In place of calculations or measurements, all entries below give a machine-learned model's estimate of what the named method would yield. Some random noise has been added.

In ML-DFT (r2SCAN), the segregation energy associated with the S_i defect at the plane of contact between Ca and Si(111) (remark: an idealized interface) is -4.5 eV.
[ML-DFT (r2SCAN)] The best-site segregation energy (interface minus semiconductor interior) for the C-on-Si substitution located at the Si(110)/RhSi boundary (remark: an idealized interface) is 0.2 eV.
In this work, the binding energy of the complex (neutral pair from neutral constituents, positive means attraction) for the In_Si–Sb_Ge center in zinc-blende SiGe (an ordered alloy) at the ML-hybrid DFT (HSE06) level is 1.4 eV.
For the relaxed work of separation (impurity left on the energetically preferred surface) for Ti(0001) deposited over O impurities at 8.0e14 cm⁻² on NbO(110) (remark: this method has passed no lab check, and failed one on pairs that react), the ML-r2SCAN+rVV10 value is 3.14 J/m2.
